Q: What does ML-r2SCAN meta-GGA give for Ca1 Hf1 Te3 (Pnma, No. 62) (at 300 kelvin)?
A: The 90% quantile of the κ_L-weighted phonon frequency distribution is 95 cm-1.